Calculated results with some random noise added

According to approximate HSE06 hybrid DFT, an oxygen–zinc divacancy (V_O–V_Zn) in zinc oxide has a binding energy Eb (V_O²⁺ + V_Zn²⁻ -> (V_O–V_Zn)⁰, positive = bound) of 2.56 eV.
According to approximate HSE06 hybrid DFT, the Ga-Ga pair (Ga_Al–Ga_Al) in corundum (alumina) has a binding energy Eb (Ga_Al⁰ + Ga_Al⁰ -> (Ga_Al–Ga_Al)⁰, positive = bound) of 0.15 eV.
At the approximate HSE06 hybrid DFT level, the O-vacancy pair (O_F–V_Ca) in fluorite calcium fluoride (remark: the host may rearrange around O_F–v_Ca(-1); O_F–v_Ca can rearrange into a lower defect; the host may rearrange around v_Ca(0)) shows a binding energy Eb (neutral pair from neutral constituents, positive = bound) of 0.65 eV.
At the approximate HSE06 hybrid DFT level, C on Ga's site next to interstitial H in wurtzite GaN (P63mc) shows a binding energy Eb (C_Ga⁺ + H_i⁺ -> (C_Ga–H_i)²⁺, positive = bound) of 1.64 eV.